At the ML-r2SCAN+rVV10 level, a neutral silver vacancy in Ag2HgSnTe4 [I-4, no. 82] (Ag-rich) shows an E_f of 0.36 eV.
According to ML-r2SCAN+rVV10, Cs2GeSe2S [C2/m, no. 12] has a shear modulus μ of 6.0 GPa.
According to an ML model of a learned potential, AlSiON glass (27.4 at.% Al, 13.5 at.% Si, 40.7 at.% O and 18.3 at.% N) has a ρ_mass of 2.87 g cm⁻³.
At the ML-DD-RSH-CAM level, substitutional lanthanum on the barium site in Ba6SrZr(BO3)6 [R-3, no. 148] (remark: further charges may be stable) shows a trap level Et − Ev (+/0) of 6.40 eV.
According to ML-GW (G0W0@r2SCAN), C13H14ClN [P21, no. 4] has a predicted band gap of 5.80 eV.
At the ML-DFT (r2SCAN) level, Ca2TiCo4Ge3 [P-4m2, no. 115] shows a plasma energy ħω_p of 2.00 eV.
At the ML-r2SCAN+rVV10 level, ordered CaSe0.5S0.5 [R3m, no. 160] shows a predicted band gap of 2.98 eV.
According to ML-DFT (r2SCAN), the BeInAl2PtN5(010) surface [Cc, no. 9] has an ionization energy of 5.03 eV.